Estimated by a model fitted to DFT

We ran estimated HSE06 on a complex of a vacancy left by a missing Hf atom and a single Ba atom replacing Hf at nearest-neighbour separation in monoclinic HfO2 (remark: shallow levels aren't counted) and found that its transition level for -4/-6 relative to the VBM is 3.08 eV.
When Cl_As with a neighbouring V_As in charge state +1 in AlAs (zinc-blende) is calculated with ML-estimated r2SCAN, the long-range migration barrier is 2.57 eV.
When the Be_Ca-P_F pair in α-CaF2 is calculated with ML-predicted HSE06 (remark: shallow levels aren't counted), the thermodynamic charge transition level (-1/-2) from the valence band is 5.95 eV.
We ran ML-estimated HSE06 on As at an O site next to Sc on the Ga site in InGaZnO4 (space group P2/m) (an ordered alloy) and found that its binding energy (positive if they attract) (Fermi level at mid-gap) is 0.1 eV.
When interstitial Fe diffusion in HfSiO4 (space group I41/amd) (zircon-type, charge +2) is calculated with ML-predicted r2SCAN, the migration barrier is 0.55 eV.
We ran surrogate HSE06 on the Nb_Si-Zn_Si complex in α-quartz SiO2 (remark: shallow levels aren't counted) and found that its ε(0/-1) referenced to the valence band edge is 1.96 eV.
When K on Zr's site next to N on O's site in monoclinic ZrO2 (space group P21/c) is calculated with ML-estimated HSE06 (remark: shallow levels aren't counted), the ε(-2/-4) − E_V is 2.95 eV.
We ran ML-HSE06 on the C_i defect adjacent to the Zn vacancy in wurtzite ZnO (remark: shallow levels aren't counted) and found that its +1/0 thermodynamic level below the CBM is 1.64 eV.
We ran ML-predicted HSE06 on arsenic on the scandium site paired with silicon on the scandium site in cubic Sc2O3 (space group Ia-3) (remark: shallow levels aren't counted) and found that its +3/+1 transition level relative to the CBM (downward) is 2.93 eV.
We ran surrogate HSE06 on the nearest-neighbour pair of Te at a site normally held by Si and one Ag atom in place of a host Si atom in diamond cubic Si (space group Fd-3m) and found that its charge-conserving binding energy for Ag_Si(-1) + Te_Si(+1) → Ag_Si–Te_Si(0) is 2.06 eV.
When one F atom in place of a host O atom and one Ge atom in place of a host Zr atom side by side in zircon-type ZrSiO4 is calculated with ML-HSE06, the binding energy of the neutral pair is 1.75 eV.
When a complex of an O_Si substitution and an extra, interstitial carbon atom in SiGe, ordered as zinc blende (the real alloy is random) is calculated with ML-estimated HSE06 (remark: shallow levels aren't counted), the +1/0 thermodynamic level (from VBM) is 0.04 eV.
When the C_O-Ge_Ga pair in monoclinic Ga2O3 is calculated with ML-HSE06, the fixed-charge binding energy (q = +5) is -1.06 eV.
We ran ML-predicted HSE06 on a single B atom replacing Si with substitutional S on the Si site as its nearest neighbour in 3C-SiC and found that its binding energy, neutral complex from neutral partners is 2.4 eV.
We ran ML-predicted HSE06 on the first-neighbour pair formed by Ni occupying one Ge site and an interstitial H atom in α-Ge (remark: shallow levels aren't counted) and found that its +1/-1 transition level relative to the CBM (downward) is 0.65 eV.
When iron replacing a titanium atom next to a hydrogen interstitial in anatase TiO2 is calculated with ML-HSE06 (remark: shallow levels aren't counted), the E(+2/+1) − E_VBM is 0.96 eV.
When Mg occupying one In site immediately neighbouring the Li-on-In substitution in bixbyite In2O3 is calculated with estimated HSE06 (remark: shallow levels aren't counted), the CBM-referenced depth of ε(-1/-2) is 0.9 eV.
When Be on the Mg sublattice directly beside Al on the Mg sublattice in periclase (MgO) is calculated with estimated HSE06 (remark: shallow levels aren't counted), the thermodynamic charge transition level (+1/0) from the valence band is 5.9 eV.
We ran ML-HSE06 on a complex of Hf substituting for Zn and a C_i interstitial in zinc-blende ZnTe (remark: shallow levels aren't counted) and found that its energy of the 0/-1 transition above the valence band top is 2.06 eV.
We ran estimated HSE06 on one W atom in place of a host Cd atom directly beside P at a site normally held by Te in zinc-blende CdTe and found that its binding energy (positive if they attract) (P_Te(-1) + W_Cd(+2) → P_Te–W_Cd(+1)) is 0.9 eV.
We ran ML-predicted HSE06 on a complex of Ge in place of one Ga atom and Hf replacing a Ga atom in wurtzite GaN and found that its neutral binding energy is -0.43 eV.
When the Zr interstitial carrying total charge +4 in WS2 (bulk 2H) is calculated with estimated r2SCAN, the migration barrier is 1.59 eV.
When substitutional B on the Si site directly beside a single Be atom replacing Si in beta-Si3N4 is calculated with ML-estimated HSE06, the defect-pair binding energy for B_Si(0) + Be_Si(-1) → B_Si–Be_Si(-1) is 0.79 eV.
When a defect pair of vanadium at an interstitial site and substitutional B on the In site in CuAu-type In<sub>0.5</sub>Ga<sub>0.5</sub>As (atomically ordered alloy) is calculated with ML-predicted hybrid DFT (HSE06), the association energy ((B<sub>In</sub>-vanadium<sub>i</sub>)<sup>3+</sup> from B<sub>In</sub><sup>0</sup> + vanadium<sub>i</sub><sup>3+</sup>, positive if bound) is 0.45 eV.